A fitted model's guesses (not simulated directly).

At the ML-r²SCAN+rVV10 level, P6_3/mmc NiSb(10-11) on F-43m ZnS(110) shows a d_min (film–substrate) of 2.13 Å.

At the ML-r²SCAN+rVV10 level, Imm2 Cu2SnTe3(010) on P6_3/mmc NiSb(10-11) shows a d_min (film–substrate) of 2.43 Å.

At the ML-r²SCAN+rVV10 level, Fm-3m KCl(110) on Pnma Sb2S3(100) shows a d_min (film–substrate) of 3.09 Å.

At the ML-r²SCAN+rVV10 level, Fm-3m ScB12(110) on Fm-3m CaF2(110) shows a d_min (film–substrate) of 1.59 Å.

At the ML-r²SCAN+rVV10 level, I-42d SiO2(001) on P3_221 SiO2(01-11), coincidence cell 3 shows a d_min (film–substrate) of 1.58 Å.

At the ML-r²SCAN+rVV10 level, P6_3/mmc BN(0001) on Fm-3m SnTe(110) shows a d_min (film–substrate) of 3.56 Å.

According to ML-r²SCAN+rVV10, Pm-3m BaSnO3(100) on I4_1/amd TiO2(112) has a d_min (film–substrate) of 1.93 Å.

At the ML-r²SCAN+rVV10 level, Fm-3m Au(111) on P-4m2 InGaAs2(100) [zincblende (110)] shows a d_min (film–substrate) of 2.51 Å.

At the ML-r²SCAN+rVV10 level, R-3m B6O(01-12) on C2/m Y2Si2O7(110) shows a d_min (film–substrate) of 1.48 Å.

According to ML-r²SCAN+rVV10, I4/mcm Pt3Ge(101) on P6_3/mmc Mg(0001) has a d_min (film–substrate) of 2.52 Å.

According to ML-r²SCAN+rVV10, P63/mmc CuScO2(10-10) on P-6m2 WC(11-20) has a d_min (film–substrate) of 2.00 Å.

At the ML-r²SCAN+rVV10 level, Pmmn CuTe(001) on Pnma BaI2(101) shows a d_min (film–substrate) of 3.61 Å.

According to ML-r²SCAN+rVV10, I4/mcm Ta2Ni(110) on I4/mmm Ba4Sb2O(001) has a d_min (film–substrate) of 2.82 Å.

According to ML-r²SCAN+rVV10, Pm-3m ScAl3(110) on Fm-3m LaSe(100) has a d_min (film–substrate) of 2.67 Å.

At the ML-r²SCAN+rVV10 level, Fd-3m CoAl2O4(110) on Im-3m W(110) shows a d_min (film–substrate) of 2.01 Å.

At the ML-r²SCAN+rVV10 level, P-3m1 Ge2Sb2Te5(0001) on P4/nmm BiOF(001) shows a d_min (film–substrate) of 3.34 Å.